To the reader: each result here is what a machine-learned model estimates the named functional would give, not a calculation or measurement. Some random noise has been added.

Here the binding energy for neutral defects (positive means attraction) for cadmium replacing indium next to sodium replacing indium in cubic indium oxide is given by estimated HSE06 as 0.3 eV.
In this work, the interfacial segregation energy for an interstitial Ag atom at the interface of a-Zn0.7Zr0.3O1.3 on Si(001) (remark: an idealized interface; a learned potential made the glass) at the estimated r2SCAN level is about -1.9 eV.
Within estimated r2SCAN, the segregation energy (negative when the best interface site is more stable than a site inside the semiconductor) for interstitial S at the plane of contact between TiCu2Al (relaxed from COD 1541231) and Si(111) (remark: an idealized interface) comes to about -1.9 eV.
With the estimated HSE06 functional, the association energy (positive means attraction) for neutral defects for Sc at an interstitial site next to substitutional Li on the Si site in zincblende Si0.5Ge0.5 (F-43m, cubic, chemically ordered alloy) works out to 3.2 eV.
The best-site segregation energy obtained with estimated r2SCAN for the In-on-Si substitution at the plane of contact between TaV2 and Si(110) (remark: an idealized interface) is -1.7 eV.
The estimated HSE06 value of the pair binding energy for neutral pair from neutral constituents (positive = bound) for a manganese substitutional on lanthanum adjacent to the tantalum interstitial in rhombohedral perovskite LaAlO3 is about 7.7 eV.
Evaluating the pairing energy (neutral pair from neutral constituents, energy cost of separating the pair) for vanadium on the Ti site next to C on the Ti site in anatase (O$_{2}$Ti) with estimated HSE06 gives 0.8 eV.
For the neutral-interstitial binding energy of an interstitial Na atom held at a complex of one vacancy and two Mg on adjoining lattice sites in diamond cubic Si (Fd-3m), estimated HSE06 yields about 1.78 eV.
Going by estimated r²SCAN+rVV10, the relaxed film-substrate work of separation for an interface holding an amount of Mg equivalent to 0.67 ML between Pd(111) and Si2N2O(110) (remark: this method failed its lab check) should be about 2.10 J/m^2.
System: a nickel–palladium defect pair (Ni_Ti–Pd_Ti) in rutile titania (P42/mnm); functional: estimated HSE06; pair binding energy (positive if bound) for neutral defects: about 0.61 eV.
Here the binding energy (positive if they attract) (between neutral defects) for an Ag-for-Si substitution neighboring a S-for-C substitution in zincblende SiC is given by estimated HSE06 as about 3.5 eV.
Note on Sb(0001) on B-terminated ZrB2(0001) with 8.7 F atoms per square nanometre between them (remark: this method has passed no lab check, and failed one on pairs that react): relaxed separation work with estimated r²SCAN+rVV10 is 1.0 J/m^2.
Based on estimated HSE06, the E_bind (energy cost of separating the pair) for neutral defects for nitrogen on a lattice site adjacent to ruthenium on a lattice site (N(Ge)–Ru(Ge)) in diamond-cubic Ge is estimated at 1.5 eV.
For the Ru interstitial at the interface of a-Ti0.8Zr0.2O2 on Ge(001) (remark: an idealized interface; a learned potential made the glass), the interfacial segregation energy at the estimated r2SCAN level of theory is 0.18 eV.
For the W(110)/B-terminated Mo2B(001) stack with a sheet density of 6.5e14 N atoms per cm² between the layers (remark: not checked against measurements), estimated r2SCAN gives the relaxed separation energy per unit area as 3.1 J/m^2.
For reference, the estimated r²SCAN+rVV10 relaxed separation work for the Ni(111)/Hf-terminated SrHfO3(010) boundary decorated with N at an areal density of 4.0 nm^-2 (remark: this method failed a lab check: a work of adhesion's change between two substrates) is 1.3 J/m^2.
Applied to the Sn_Si substitutional defect located at the Si(111)/ErBi boundary (remark: an idealized interface), estimated r2SCAN gives the bulk-to-interface transfer energy (dopant energy at the best interface site minus that in the semiconductor) as about -0.54 eV.
